Estimates for ideal, clean interfaces

## orthorhombic GeF2 (101) with a hexagonal Mo2GaC (0001) overlayer
surrogate r2SCAN+rVV10 results
remark: this method failed a lab check: work of separation
work of separation W_sep: 1.74 J/m2

## tetragonal K2MgH4 (001) with a rhombohedral Ti8C5 (01-12) overlayer
surrogate r2SCAN+rVV10 results
remark: this method failed a lab check: work of separation
work of separation W_sep: 0.6 J/m2

## cubic BaF2 (111) with a tetragonal Gd2BiO2 (001) overlayer
surrogate r2SCAN+rVV10 results
remark: this method failed a lab check: work of separation
work of separation W_sep: 1 J/m2

## AgMg (110)/Mo5Si3 (101) (W5Si3 structure) interface
surrogate r2SCAN+rVV10 results
remark: this method has passed no lab check, and failed one on pairs that react
work of separation W_sep: 2.43 J/m2

## P6/mmm ZrB2(10-11) on Pbcn Mo2C(101)
surrogate r2SCAN+rVV10 results
work of separation W_sep: 4.24 J/m2

## Immm V3B4(001) on R-3m KNdTe2(10-14)
surrogate r2SCAN+rVV10 results
remark: this method failed a lab check: work of separation
work of separation W_sep: 1.54 J/m2

## Fm-3m YH2(111) on Fm-3m GeTe(111)
surrogate r2SCAN+rVV10 results
remark: this method failed a lab check: work of separation
work of separation W_sep: 0.99 J/m2

## tetragonal YSi2 (103) with a cubic Ir2P (100) overlayer
surrogate r2SCAN+rVV10 results
work of separation W_sep: 5.48 J/m2

## cubic GaSb (100) with a rhombohedral CuGaO2 (01-12) overlayer
surrogate r2SCAN+rVV10 results
work of separation W_sep: 0.89 J/m2

## tetragonal Ba2SnO4 (001) with a cubic Co2MnGe (110) overlayer
surrogate r2SCAN+rVV10 results
remark: this method failed a lab check: work of separation
work of separation W_sep: 1.09 J/m2

## cubic InP (110) with a rhombohedral B6As (10-11) overlayer
surrogate r2SCAN+rVV10 results
work of separation W_sep: 2.16 J/m2

## rhombohedral CuInO2 (11-20) with a cubic PtAl (110) overlayer
surrogate r2SCAN+rVV10 results
remark: this method failed a lab check: work of separation
work of separation W_sep: 2.43 J/m2

## orthorhombic RuP2 (001) with a cubic Ti3InN (111) overlayer
surrogate r2SCAN+rVV10 results
remark: this method failed a lab check: work of separation
work of separation W_sep: 4.12 J/m2

## rhombohedral RbHoO2 (10-11) with an orthorhombic WTe2 (001) overlayer
surrogate r2SCAN+rVV10 results
remark: this method failed a lab check: work of separation
work of separation W_sep: 0.31 J/m2

## Pnma YAlO3(110) on R-3c InF3(0001)
surrogate r2SCAN+rVV10 results
work of separation W_sep: 1.45 J/m2

## cubic AlP (110) with an orthorhombic SiS2 (010) overlayer
surrogate r2SCAN+rVV10 results
work of separation W_sep: 0.19 J/m2

## tetragonal IrO2 (110) with a monoclinic Co2Al9 (001) overlayer
surrogate r2SCAN+rVV10 results
work of separation W_sep: 4 J/m2

## Fd-3m NdPt2(110) on Pnma Sb2S3(100)
surrogate r2SCAN+rVV10 results
remark: this method failed a lab check: work of separation
work of separation W_sep: 1.71 J/m2

## Co (0001)/TiAl-terminated Ti3AlC (111) (antiperovskite structure) interface
surrogate r2SCAN+rVV10 results
remark: this method has passed no lab check, and failed one on pairs that react
work of separation W_sep: 4.65 J/m2

## orthorhombic LaRh (010) with a cubic PdCu3 (100) overlayer
surrogate r2SCAN+rVV10 results
work of separation W_sep: 2.47 J/m2

## orthorhombic GaO2H (100) with an orthorhombic Nb5B6 (010) overlayer
surrogate r2SCAN+rVV10 results
remark: this method failed a lab check: work of separation
work of separation W_sep: 2.09 J/m2

## cubic ZrO2 (111) with a cubic BaZrO3 (100) overlayer
surrogate r2SCAN+rVV10 results
work of separation W_sep: 1.72 J/m2

## hexagonal Ta2AlC (0001) with a tetragonal Ti2N (110) overlayer
surrogate r2SCAN+rVV10 results
work of separation W_sep: 4.2 J/m2

## orthorhombic BaPd (111) with a cubic NbIr3 (100) overlayer
surrogate r2SCAN+rVV10 results
work of separation W_sep: 2.72 J/m2